Values estimated by a neural network (not calculations):

ML-r²SCAN with hybrid band edges run on SiGe covered by Y0.8Ga0.2O1.5 (remark: a learned potential made the glass; this method failed a lab check) finished: conduction band offset ΔEc (positive if lower in SiGe) = 1.74 eV
ML-r²SCAN with hybrid band edges run on GaN covered by Sc0.6Ta0.4O1.38N0.35 (remark: a learned potential made the glass; this method failed a lab check) finished: conduction band offset ΔEc (positive if lower in GaN) = 1.10 eV
ML-r²SCAN with hybrid band edges run on 4H-SiC covered by LaBO3 (remark: a learned potential made the glass; this method failed a lab check) finished: conduction band offset ΔEc (positive if lower in 4H-SiC) = 1.38 eV
ML-r²SCAN with hybrid band edges run on 1L WSe2 covered by Zr0.9Y0.1O1.95 (remark: a learned potential made the glass; this method failed a lab check) finished: conduction band offset ΔEc (positive if lower in WSe2) = 1.23 eV
ML-r²SCAN with hybrid band edges run on GaN covered by Y0.6Al0.4O1.5 (remark: a learned potential made the glass; this method failed a lab check) finished: conduction band offset ΔEc (positive if lower in GaN) = 1.79 eV
ML-r²SCAN with hybrid band edges run on 3C-SiC covered by Hf0.8Mg0.2O1.8 (remark: a learned potential made the glass; this method failed a lab check) finished: conduction band offset ΔEc (positive if lower in 3C-SiC) = 2.61 eV
ML-r²SCAN with hybrid band edges run on amorphous Dy0.7Ba0.3O0.82N0.35 on GaN (remark: a learned potential made the glass; this method failed a lab check; 4f levels left out) finished: conduction band offset ΔEc (positive if lower in GaN) = 0.58 eV
ML-r²SCAN with hybrid band edges run on GaN covered by PO1.09N0.27 (remark: a learned potential made the glass; this method failed a lab check) finished: conduction band offset ΔEc (positive if lower in GaN) = 4.36 eV
ML-r²SCAN with hybrid band edges run on InP covered by Sm2O3 (remark: a learned potential made the glass; this method failed a lab check; 4f levels left out) finished: conduction band offset ΔEc (positive if lower in InP) = 2.11 eV
ML-r²SCAN with hybrid band edges run on GaAs covered by Zr0.8Ga0.2O1.9 (remark: a learned potential made the glass; this method failed a lab check) finished: conduction band offset ΔEc (positive if lower in GaAs) = 1.52 eV
ML-r²SCAN with hybrid band edges run on amorphous Ti0.9Hf0.1O2 on GaN (remark: a learned potential made the glass; this method failed a lab check) finished: conduction band offset ΔEc (positive if lower in GaN) = 0.65 eV
ML-r²SCAN with hybrid band edges run on AlGaAs2 covered by Y2O3 (remark: a learned potential made the glass; this method failed a lab check) finished: conduction band offset ΔEc (positive if lower in AlGaAs2) = 1.02 eV
ML-r²SCAN with hybrid band edges run on 4H-SiC covered by P0.9N0.1O2.4 (remark: a learned potential made the glass; this method failed a lab check) finished: conduction band offset ΔEc (positive if lower in 4H-SiC) = 4.62 eV
ML-r²SCAN with hybrid band edges run on amorphous Ta0.9Si0.1O2.45 on monolayer WS2 (remark: a learned potential made the glass; this method failed a lab check) finished: conduction band offset ΔEc (positive if lower in WS2) = 0.66 eV
ML-r²SCAN with hybrid band edges run on 1L MoTe2 covered by La0.6Sc0.4O1.5 (remark: a learned potential made the glass; this method failed a lab check) finished: conduction band offset ΔEc (positive if lower in MoTe2) = 3.09 eV
ML-r²SCAN with hybrid band edges run on amorphous Nb0.6Hf0.4O2.3 on monolayer MoTe2 (remark: a learned potential made the glass; this method failed a lab check) finished: conduction band offset ΔEc (positive if lower in MoTe2) = 0.21 eV
ML-r²SCAN with hybrid band edges run on 4H-SiC covered by Si0.9P0.1O2.05 (remark: a learned potential made the glass; this method failed a lab check) finished: conduction band offset ΔEc (positive if lower in 4H-SiC) = 3.33 eV
ML-r²SCAN with hybrid band edges run on Ge covered by Hf0.6Sr0.4O1.6 (remark: a learned potential made the glass; this method failed a lab check) finished: conduction band offset ΔEc (positive if lower in Ge) = 2.73 eV
ML-r²SCAN with hybrid band edges run on 1L MoSe2 covered by Mg2Sc2O5 (remark: a learned potential made the glass; this method failed a lab check) finished: conduction band offset ΔEc (positive if lower in MoSe2) = 2.76 eV
ML-r²SCAN with hybrid band edges run on GaN covered by Ta0.9Ga0.1O2.4 (remark: a learned potential made the glass; this method failed a lab check) finished: conduction band offset ΔEc (positive if lower in GaN) = 1.31 eV
ML-r²SCAN with hybrid band edges run on In2AsP covered by Si0.8La0.2O1.38N0.35 (remark: a learned potential made the glass; this method failed a lab check) finished: conduction band offset ΔEc (positive if lower in In2AsP) = 3.90 eV
ML-r²SCAN with hybrid band edges run on InGaP2 covered by Sc0.6Sn0.4O1.7 (remark: a learned potential made the glass; this method failed a lab check) finished: conduction band offset ΔEc (positive if lower in InGaP2) = 0.50 eV
ML-r²SCAN with hybrid band edges run on GaN covered by Lu0.9Al0.1O1.5 (remark: a learned potential made the glass; this method failed a lab check) finished: conduction band offset ΔEc (positive if lower in GaN) = 1.44 eV
ML-r²SCAN with hybrid band edges run on Ge7Sn covered by Zn0.7Ti0.3O1.11N0.12 (remark: a learned potential made the glass; this method failed a lab check) finished: conduction band offset ΔEc (positive if lower in Ge7Sn) = 1.77 eV
ML-r²SCAN with hybrid band edges run on GaN covered by Sr0.8Al0.2O0.8N0.2 (remark: a learned potential made the glass; this method failed a lab check) finished: conduction band offset ΔEc (positive if lower in GaN) = 0.62 eV
ML-r²SCAN with hybrid band edges run on amorphous La0.6Ta0.4O1.9 on monolayer WS2 (remark: a learned potential made the glass; this method failed a lab check) finished: conduction band offset ΔEc (positive if lower in WS2) = 2.72 eV
ML-r²SCAN with hybrid band edges run on 4H-SiC covered by Si0.8Be0.2Se1.8 (remark: a learned potential made the glass; this method failed a lab check) finished: conduction band offset ΔEc (positive if lower in 4H-SiC) = 1.24 eV
ML-r²SCAN with hybrid band edges run on amorphous Mg0.6Hf0.4O1.4 on Ge (remark: a learned potential made the glass; this method failed a lab check) finished: conduction band offset ΔEc (positive if lower in Ge) = 2.75 eV
ML-r²SCAN with hybrid band edges run on 4H-SiC covered by Be0.6Zr0.4O1.4 (remark: a learned potential made the glass; this method failed a lab check) finished: conduction band offset ΔEc (positive if lower in 4H-SiC) = 0.92 eV
ML-r²SCAN with hybrid band edges run on amorphous Y2O3 on 3C-SiC (remark: a learned potential made the glass; this method failed a lab check) finished: conduction band offset ΔEc (positive if lower in 3C-SiC) = 2.61 eV
ML-r²SCAN with hybrid band edges run on 4H-SiC covered by Si2As2O9 (remark: a learned potential made the glass; this method failed a lab check) finished: conduction band offset ΔEc (positive if lower in 4H-SiC) = 1.84 eV
ML-r²SCAN with hybrid band edges run on 4H-SiC covered by Ge0.8Si0.2O2 (remark: a learned potential made the glass; this method failed a lab check) finished: conduction band offset ΔEc (positive if lower in 4H-SiC) = 0.52 eV